Estimates for ideal, clean interfaces

compound, method, remark, work of separation [J/m²]
Fd-3m Ge(111) on I41/amd YPO4(100), ML-r²SCAN+rVV10, -, 0.7
hexagonal Sc5Ge3(10-10) on hexagonal Zr(10-11), ML-r²SCAN+rVV10, -, 3.01
bcc Nb(100) on hexagonal InGaO3(10-12), ML-r²SCAN+rVV10, this method failed a lab check: work of separation, 3.4
monoclinic CuAl(001) on orthorhombic ScAlN2(110) [wurtzite (10-10)], ML-r²SCAN+rVV10, this method failed a lab check: work of separation, 1.95
Ni(001) on top of CaO(110) (rock salt structure), ML-r²SCAN+rVV10, this method failed a lab check: a work of adhesion's change between two substrates, 1.9
orthorhombic CoB(210) on cubic HfW2(110), ML-r²SCAN+rVV10, -, 4.89
rhombohedral Ga3PO7(11-20) on CaFe2O4-type SrIn2O4(001), ML-r²SCAN+rVV10, -, 2.28
Pt(001) on top of N-terminated Ta2N(−12−11) (ε-Fe2N structure), ML-r²SCAN+rVV10, "this method has passed no lab check, and failed one on pairs that react", 4.5
tetragonal Hf5Te4(110) on cubic FeSi(110), ML-r²SCAN+rVV10, this method failed a lab check: work of separation, 1.81
Fm-3m Yb(111) on Cmce Ga(001), ML-r²SCAN+rVV10, -, 2.02
tetragonal TiSb2(112) on L12 HfIr3(111), ML-r²SCAN+rVV10, -, 3.48
Pd(001) on top of Al2SiO5(001) (andalusite structure), ML-r²SCAN+rVV10, this method failed a lab check: a work of adhesion's change between two substrates, 1.02
hexagonal ZnS(0001)B on hexagonal Li3P(0001), ML-r²SCAN+rVV10, -, 0.45
cubic LaPt2(111) on CrB-type NiB(010), ML-r²SCAN+rVV10, -, 2.87
β-PbF2(110) on rhombohedral SnSb2Te4(0001), ML-r²SCAN+rVV10, -, 0.23
Al(001) on top of RuB2(110) (ruthenium diboride structure), ML-r²SCAN+rVV10, "this method has passed no lab check, and failed one on pairs that react", 2.94